However they are worded, all statements below give machine-learned estimates of the named method's results, not calculations or measurements. Some random noise has been added.

The estimated r2SCAN+rVV10 data give the relaxed adhesion energy (work per area to split the interface, minimized over which surface keeps the impurity) for an overlayer of Mo(110) on quartz-type SiO2(0001) with 0.64 ML of Cr at the buried interface (remark: this method failed a lab check: a work of adhesion's change between two substrates) as about 0.5 J/m2.
The separation energy per unit area (after relaxation, impurity kept on the side that minimizes the energy) that estimated r2SCAN assigns to a film of Sb(0001) on AlN(11-20) (wurtzite structure) with 5.6 Mg atoms per square nanometre at the interface (remark: not checked against measurements) is 0.94 J/m².
The estimated r2SCAN relaxed adhesion energy (work per area to split the interface, minimized over which surface keeps the impurity) for Os(0001) on β-gallia-type Ga2O3(100) with B impurities at 1.4e15 cm⁻² where the two meet (remark: not checked against measurements) is 0.78 J/m2.
The predicted relaxed adhesion energy (work per area to split the interface, minimized over which surface keeps the impurity) for the Ag(111)/Si-ended V3Si(111) (A15 structure) boundary decorated with an amount of O equivalent to 0.94 ML (remark: this method has passed no lab check, and failed one on pairs that react), using estimated r2SCAN+rVV10, is 1.0 J/m².
